ML estimates for possibly hypothetical materials (not first-principles results)

compound	symmetry	system	theory	remark	result
β-Al1.25In0.25Ga0.5O3–β-(Al0.125Ga0.875)2O3 heterointerface, pseudomorphic on β-Al0.5In0.25Ga1.25O3(010)	-	-	an ML model of a dielectric-dependent hybrid with spin–orbit coupling	this method failed a lab check	CBO (β-Al0.25Ga1.75O3 relative to β-Al1.25In0.25Ga0.5O3) -0.50 eV
MnCu5Al6	Immm	-	ML-r2SCAN	-	estimated band-gap energy 0.00 eV
Si3InS3	No. 11	(001) surface	ML-r2SCAN	-	surface energy γ 0.07 J/m2
Y4Pt3Si	No. 25	-	ML-r2SCAN	-	plasma frequency 3.31 eV
TaO(SO3)	I-4m2	-	ML-r²SCAN+U	-	G 48.7 GPa
non-crystalline Te0.71Sb0.18Se0.11	-	-	ML-r²SCAN+rVV10	a learned potential made the glass	elastic modulus 20.0 GPa
Bi2MoO5Cl2	C2/m	-	ML-r²SCAN+rVV10	-	hole effective mass 1.75 m_0
Ti5Pd4P4	No. 87	-	ML-r2SCAN	-	G 72 GPa
non-crystalline silicon aluminum boron calcium oxynitride (Al/(Si+Al+B+Ca) = 0.23, B/(Si+Al+B+Ca) = 0.2, Ca/(Si+Al+B+Ca) = 0.16, N/(N+O) = 0.34)	-	-	ML-r²SCAN with HSE06's shift	a learned potential made the glass; this method failed a lab check	estimated optical band gap (Tauc) 5.31 eV
AuSn in contact with BP (001)	-	-	ML-r²SCAN with HSE06 band edges	this method failed a lab check	barrier height Φ_Bn 1.11 eV
C27H24FeO2	No. 1	-	ML-r²SCAN+rVV10	-	electron band mass 10.1 m_0
RbLi2AlF6	No. 225	-	ML-r2SCAN	-	electron band mass 0.57 m_0
non-crystalline Zn0.52Ge0.38Al0.05Ga0.05O1.43	-	-	ML-r²SCAN+rVV10	a learned potential made the glass	elastic modulus 84 GPa
non-crystalline K0.3Hf0.26Ba0.24B0.2O1.21	-	-	ML-r²SCAN+rVV10	a learned potential made the glass	mass density (ρ) 5.16 g/cm3
Ca5MnSe6	No. 12	-	ML-r2SCAN	-	hole effective mass 3.13 m_0
C22H16N2O2	No. 2	Vac_O (q = 0) defect, under oxygen-rich conditions	ML-r²SCAN+rVV10	-	energy of formation 3.37 eV